Estimates, from a fitted model

ML-estimated room-temperature thermal conductivity [W/(m K)]
BaAg2PbS4 | 0.55
NCl5 | 1.33
Ba4Te3Se9Cl2 | 0.61
SrCS3 | 1.01
LiY0.62Lu0.38F4 | 4.28
Rb0.045K0.005ZrTe3 | 6.6
IO | 2.23
V0.85Co0.15B2 | 47.8